The following values are all machine-learning estimates of the named functional's results, rather than calculations or measurements. Some random noise has been added.

For an extra Mn atom between lattice sites at the buried interface of CoSi (FeSi type)-covered Ge(111) (remark: an idealized interface), the ML-r2SCAN interface segregation energy is -2.9 eV.
Within the ML-r2SCAN approximation, the segregation energy (best interface site versus semiconductor bulk, negative values favour pile-up) for amorphous Sc0.6La0.4O1.5 on Si(001) with the B interstitial at the interface (remark: an idealized interface; a learned potential made the glass) takes the value -3.6 eV.
We report the ML-r2SCAN interface segregation energy (lowest-energy interface site minus semiconductor bulk site) for substitutional P on the Si site where TaSi2 meets SiGe(110) (remark: an idealized interface) as -1.1 eV.
The value we adopt for the ML-r2SCAN interface segregation energy (lowest-energy interface site minus semiconductor bulk site) of an interstitial O atom at the interface of SiGe(110) with an overlayer of HfSn (relaxed from COD 2310242) (remark: an idealized interface) is -1.8 eV.
Next is an interstitial B atom at the AuSn (relaxed from COD 1510301)/Si(110) interface (remark: an idealized interface), where ML-r2SCAN puts the interface segregation energy at -2.50 eV.
Question: For a substitutional C atom sitting between the La film and the Si(111) surface (remark: an idealized interface), what is the dopant segregation energy in ML-r2SCAN? Answer: -0.7 eV.
For the interface segregation energy (referenced to the dopant inside the semiconductor, negative if the best interface site attracts it) of an interstitial vanadium atom at the Lu3Si5 (AlB2 type with ordered vacancies)/Ge(110) interface (remark: an idealized interface), ML-r2SCAN yields -2.0 eV.
Checked the ML-r2SCAN interfacial segregation energy (energy at the preferred interface site, taking the semiconductor interior as zero) for the C_Si substitutional defect at the plane of contact between Rh2Sn and Si(111) (remark: an idealized interface) and got -0.8 eV.
When interstitial Hf at the interface between Nb3Ge (A15) and Si(111) (remark: an idealized interface) is treated with ML-r2SCAN, the segregation energy (best interface site versus semiconductor bulk, negative values favour pile-up) is -3.6 eV.
